CdS0.375Te0.625/Cd0.8125Mg0.1875Te on CdTe(110) by ML-HSE06 with spin–orbit coupling (remark: this method failed a lab check) => Ec(Cd0.8125Mg0.1875Te) - Ec(CdS0.375Te0.625) 0.65 eV
InP/In0.8125Ga0.1875As0.6875P0.3125, (001) orientation, at the in-plane lattice constant of GaSb by ML-HSE06 with spin–orbit coupling (remark: this method failed a lab check) => Ec(In0.8125Ga0.1875As0.6875P0.3125) - Ec(InP) -0.31 eV